Estimates for ideal, clean interfaces

Fd$\bar{3}$m LaNi$_{2}$(100)/P6$_{3}$/mmc PdTe(0001) was studied in ML-estimated r²SCAN+rVV10, where its interface separation energy equals 3.2 J/m^2.
P$\bar{6}$2m Pt$_{2}$Ge(11$\bar{2}$1)/Cmcm ScSi(001) was studied in ML-estimated r²SCAN+rVV10, where its interface separation energy equals 3.7 J/m^2.
Pa$\bar{3}$ PdSb$_{2}$(111)/P6$_{3}$/mmc MoS$_{2}$(0001) was studied in ML-estimated r²SCAN+rVV10 (remark: this method failed a lab check: work of separation), where its interface separation energy equals 0.8 J/m^2.
I4/mmm HfH$_{2}$(101)/Pnma GeSe(100) was studied in ML-estimated r²SCAN+rVV10 (remark: this method failed a lab check: work of separation), where its interface separation energy equals 1.2 J/m^2.
Within ML-estimated r²SCAN+rVV10, Pnma SnSe(100)/P4$_{2}$/mnm MgF$_{2}$(101) is found to have an interface separation energy of 0.3 J/m^2.
Within ML-estimated r²SCAN+rVV10, Fm$\bar{3}$m SnF$_{3}$(100)/P2$_{1}$ Te$_{2}$O$_{5}$(001) is found to have an interface separation energy of 0.5 J/m^2.
Within ML-estimated r²SCAN+rVV10, Pm$\bar{3}$m RuAl(100)/F$\bar{4}$3m InP(100) (remark: this method failed a lab check: work of separation) is found to have an interface separation energy of 5 J/m^2.
Within ML-estimated r²SCAN+rVV10, Im$\bar{3}$m W(111)/R$\bar{3}$m NiCl$_{2}$(0001) (remark: this method failed a lab check: work of separation) is found to have an interface separation energy of 0.5 J/m^2.